Calculated results with some random noise added

approximate DFT (r2SCAN) gives diffusion of O-site F via O vacancies in α-quartz germanium(IV) oxide (q=+1) a migration barrier (in all three dimensions) of 3.64 eV. approximate DFT (r2SCAN) gives diffusion of Si-site Al via Si vacancies in 4H-carborundum (q=-1, unpaired electrons: 2) a migration barrier (within the (0 0 1) plane) of 4.54 eV. approximate DFT (r2SCAN) gives N migration by the vacancy mechanism in MgO in Fm-3m (rock-salt, on O's site, paired with a vacancy of O, charge +1) a migration barrier (in all three dimensions) of 2.71 eV. approximate hybrid DFT (HSE06) predicts that Mn diffusing interstitially in ordered ferroelectric Hf0.5Zr0.5O2 (q=0, unpaired electrons: 1) (remark: If the spin changes on the way, to 3 unpaired electrons, the barrier in r2SCAN could be as low as 1.76 eV; If the spin changes on the way, to 3 unpaired electrons, the barrier in HSE06 could be as low as 1.50 eV) has a migration barrier (along [1 0 0]) of 2.13 eV. approximate hybrid DFT (HSE06) predicts that Br migration by the interstitial mechanism in AlAs in F-43m (zinc-blende, charge +1) has a migration barrier (in all three dimensions) of 1.47 eV. approximate DFT (r2SCAN) predicts that Ge migration by the interstitial mechanism in ZnSe in F-43m (zinc-blende, charge +2) has a migration barrier (in all three dimensions) of 0.82 eV. approximate DFT (r2SCAN) gives Mn diffusing interstitially in bulk 2H-tungsten(IV) selenide (q=+2, unpaired electrons: 5) a migration barrier (within the (0 0 1) plane) of 0.94 eV. approximate DFT (r2SCAN) gives He diffusing interstitially in fcc nickel a migration barrier (in all three dimensions) of 0.22 eV. approximate hybrid DFT (HSE06) gives vanadium diffusing interstitially in α-quartz silicon(IV) oxide (q=+2, unpaired electrons: 3) a migration barrier (along [0 0 1]) of 0.23 eV. approximate hybrid DFT (HSE06) predicts that Zn diffusing interstitially in ordered zinc-blende Si0.5Ge0.5 (q=+2) has a migration barrier (in all three dimensions) of 0.34 eV. approximate hybrid DFT (HSE06) predicts that Pd migration by the interstitial mechanism in HfSiO4 in I41/amd (zircon-type, charge 0) has a migration barrier (along [0 0 1]) of 0.21 eV.